Output of a DFT surrogate for possibly hypothetical materials (not first-principles results).

Compound & Symmetry & System & Theory & Result \\
\hline
RbCuCS3 & Cc & B on C's site & ML-r2SCAN+rVV10, against HSE06's band edges & depth of the defect's deepest level from the nearer band edge 0.88 eV \\
MoCsO$_4$H & C2/m & - & ML-hybrid DFT (HSE06) & estimated band gap including spin-orbit coupling 5.70 eV \\
monoclinic Rb$_{3}$KZr$_{2}$S$_{6}$ & C2/m & - & ML-r2SCAN+rVV10 & volume 27.0 Å³ per atom \\
La$_2$TeO$_6$ & P$\bar{1}$ & - & ML-r2SCAN+U & F$_{vib}$ including zero-point energy at 200 K 48.8 meV per atom \\